Estimated by a model fitted to DFT

[estimated r2SCAN] SiC (space group P63mc), vacancy-mediated In diffusion, 4H, on C's site, paired with a vacancy of C, charge -1: long-range migration barrier = 5.88 eV